Note: every value here is a machine-learned estimate of the named method's result; none was calculated or measured. Some random noise has been added.

What does ML-predicted hybrid DFT (HSE06) give for the pairing energy (energy released on pairing) for neutral defects of Re on Si's site next to interstitial Sc in zinc-blende SiGe (F-43m, an ordered alloy)? 1.86 eV.
The association energy (neutral defects, positive = bound) that ML-predicted hybrid DFT (HSE06) assigns to a complex of a Mn substitutional and a Ge vacancy in diamond-cubic Ge (Fd-3m) is about 1.6 eV.
Based on ML-predicted hybrid DFT (HSE06), the Eb (positive = bound) for neutral defects for a pair made of sulfur at the germanium position and copper at the silicon position in zinc-blende SiGe (ordered alloy structure) is estimated at about 2.4 eV.
Evaluating the neutral-interstitial binding energy for interstitial Cr bound to a vacant site bordered by three Sb in substitutional positions in germanium with ML-predicted hybrid DFT (HSE06) gives about 2.18 eV.
For a system consisting of B on a lattice site neighboring the Hf interstitial in diamond cubic Si, the ML-predicted hybrid DFT (HSE06) E_bind (neutral pair from neutral constituents, energy released on pairing) is 1.8 eV.
The ML-predicted hybrid DFT (HSE06) prediction for the binding energy of the complex (energy released on pairing) for neutral pair from neutral constituents of a titanium–selenium defect pair (Ti_{Si}–Se_{Si}) in diamond cubic Si (#227) is 1.9 eV.
In this work, the pair binding energy (neutral pair from neutral constituents, positive = bound) for Zn on Ge's site next to interstitial Fe in diamond-cubic Ge (Fd-3m) at the ML-predicted hybrid DFT (HSE06) level is 1.3 eV.
The predicted binding energy (positive if they attract) (between neutral defects) for the W_Ge–P_Ge complex in zinc blende Si0.5Ge0.5 (chemically ordered alloy), using ML-predicted hybrid DFT (HSE06), is 1.46 eV.
The ML-predicted hybrid DFT (HSE06) value of the E_bind for neutral defects (isolated defects minus complex) for the (Na_i–H_i) defect complex in Si-I is 0.8 eV.
ML-predicted hybrid DFT (HSE06) binding energy (> 0 is attractive) for neutral pair from neutral constituents for Re<sub>Ge</sub>–Ru<sub>i</sub> in diamond-cubic Ge: 2.2 eV.
For the Eb (neutral defects, positive if bound) of Au on a lattice site paired with Co on a lattice site in diamond-cubic Ge (Fd3̄m, cubic), ML-predicted hybrid DFT (HSE06) yields -0.26 eV.
With the ML-predicted hybrid DFT (HSE06) functional, the binding energy E_b (energy released on pairing) for neutral pair from neutral constituents for Co on a lattice site complexed with Sr on a lattice site in Si-I works out to 1.5 eV.
The ML-predicted hybrid DFT (HSE06) data give the binding energy (positive if they attract) (between neutral defects) for O on Ge's site next to interstitial Na in zinc-blende SiGe (F-43m, an ordered alloy) as about 1.5 eV.
Within ML-predicted hybrid DFT (HSE06), the binding energy (positive if they attract) (between neutral defects) for Cd on Si's site next to interstitial Al in zinc-blende SiGe (F-43m, an ordered alloy) comes to 2.1 eV.
The binding energy (positive if they attract) (between neutral defects) that ML-predicted hybrid DFT (HSE06) assigns to the sulfur-ruthenium pair (S<sub>Ge</sub>–Ru<sub>Ge</sub>) in diamond-cubic Ge (No. 227) is 1.7 eV.
